Q: What does ML-r2SCAN with HSE06 band edges give for the $\mathrm{Tb_{Ca}}$ defect in MoCaO$_4$ (space group I4$_1$/a) (remark: further charges may be stable; 4f levels left out)?
A: The (+/0) defect level above the top of the valence band is 4.0 eV.

Q: What does ML-HSE06 give for Nd substituting for Au in AuOF (space group R-3) (remark: further charges may be stable; 4f levels left out)?
A: The (+/0) defect level above the top of the valence band is 0.6 eV.

Task: estimate the ML-HSE06 result for the $\mathrm{Ge_{Zn}}$ defect in ZnHgGe$_2$P$_4$ (space group Pnma) (remark: further charges may be stable).
Answer: (+/0) defect level above the top of the valence band 1.0 eV

Q: What does ML-HSE06 give for the $\mathrm{H_{i}}$ defect in Au$_2$Se$_3$O$_{10}$ (space group Cmc2$_1$) (remark: further charges may be stable)?
A: The (+/0) defect level above the top of the valence band is 2.3 eV.

Task: estimate the ML-HSE06 result for the $\mathrm{Li_{Be}}$ defect in BeSiAs$_2$ (space group I$\bar{4}$2d) (remark: further charges may be stable).
Answer: (+/0) defect level above the top of the valence band 0.0 eV

Task: estimate the ML-DD-RSH-CAM result for the $\mathrm{Cl_{Te}}$ defect in InGeTe$_3$ (space group P$\bar{3}$1m) (remark: further charges may be stable).
Answer: (+/0) defect level above the top of the valence band 1.0 eV

Q: What does ML-r2SCAN+rVV10 with HSE06 band edges give for the $\mathrm{Al_{Zn}}$ defect in ZnCuAgSiTe$_4$ (space group I$\bar{4}$) (remark: further charges may be stable)?
A: The (+/0) defect level above the top of the valence band is 1.0 eV.

Task: estimate the ML-HSE06 result for the $\mathrm{H_{i}}$ defect in UNa$_4$O$_5$ (space group I4/m) (remark: further charges may be stable).
Answer: (+/0) defect level above the top of the valence band 2.5 eV

Task: estimate the ML-HSE06 result for the $\mathrm{Cu_{Mg}}$ defect in MgO (remark: further charges may be stable).
Answer: (+/0) defect level above the top of the valence band 1.3 eV

Q: What does ML-DD-RSH-CAM give for the $\mathrm{Fe_{Zn}}$ defect in Zn$_2$As$_2$O$_7$ (space group C2/c) (remark: further charges may be stable)?
A: The (+/0) defect level above the top of the valence band is 4.4 eV.

Task: estimate the ML-r2SCAN with HSE06 band edges result for Hf on Sm's site in CsSm(CO3)2 (space group C2/c) (remark: further charges may be stable; 4f levels left out).
Answer: (+/0) defect level above the top of the valence band 4.9 eV

Task: estimate the ML-r2SCAN with HSE06 band edges result for the $\mathrm{Li_{S}}$ defect in Sn$_2$Na$_2$S$_3$ (space group Cm) (remark: further charges may be stable).
Answer: (+/0) defect level above the top of the valence band 1.2 eV

Q: What does ML-HSE06 give for Mg on Cu's site in Cu2ZnGeSe4 (space group Pmn21) (remark: further charges may be stable)?
A: The (+/0) defect level above the top of the valence band is 1.0 eV.

Task: estimate the ML-r2SCAN with HSE06 band edges result for the $\mathrm{H_{i}}$ defect in HfCu$_2$Te$_2$Se (space group C2/m) (remark: further charges may be stable).
Answer: (+/0) defect level above the top of the valence band 0.2 eV

Task: estimate the ML-HSE06 result for the $\mathrm{Ba_{Ag}}$ defect in NbAg$_3$S$_4$ (space group P$\bar{4}$3m) (remark: further charges may be stable).
Answer: (+/0) defect level above the top of the valence band 1.7 eV

Task: estimate the ML-DD-RSH-CAM result for the $\mathrm{Co_{Ti}}$ defect in TiBa$_2$S$_4$ (space group P2$_1$/m) (remark: further charges may be stable).
Answer: (+/0) defect level above the top of the valence band 0.4 eV

Q: What does ML-r2SCAN with HSE06 band edges give for the $\mathrm{Sr_{Ag}}$ defect in HgCuAgSiSe$_4$ (space group I$\bar{4}$) (remark: further charges may be stable)?
A: The (+/0) defect level above the top of the valence band is 0.8 eV.

Q: What does ML-HSE06 give for the $\mathrm{H_{i}}$ defect in NbScO$_4$ (space group P2/c) (remark: further charges may be stable)?
A: The (+/0) defect level above the top of the valence band is 4.3 eV.

Q: What does ML-r2SCAN with HSE06 band edges give for the $\mathrm{Ti_{Al}}$ defect in AlN (space group P4$_2$/mnm) (remark: further charges may be stable)?
A: The (+/0) defect level above the top of the valence band is 3.6 eV.

Task: estimate the ML-r2SCAN with HSE06 band edges result for Si on B's site in ZnB2O4 (space group Fd-3m) (remark: further charges may be stable).
Answer: (+/0) defect level above the top of the valence band 6.0 eV

Task: estimate the ML-r2SCAN with HSE06 band edges result for Sb on Sn's site in SnGe3O8 (space group Immm) (remark: further charges may be stable).
Answer: (+/0) defect level above the top of the valence band 3.3 eV

Task: estimate the ML-r2SCAN+rVV10 with HSE06 band edges result for the $\mathrm{F_{S}}$ defect in SO$_2$ (space group C2/c) (remark: further charges may be stable).
Answer: (+/0) defect level above the top of the valence band 1.1 eV

Q: What does ML-r2SCAN with HSE06 band edges give for interstitial Ge in Be2Ge (space group Fm-3m) (remark: further charges may be stable)?
A: The (+/0) defect level above the top of the valence band is 0.4 eV.

Q: What does ML-HSE06 give for the $\mathrm{Ca_{i}}$ defect in CaSi$_7$P$_{10}$ (space group P1) (remark: further charges may be stable)?
A: The (+/0) defect level above the top of the valence band is 1.3 eV.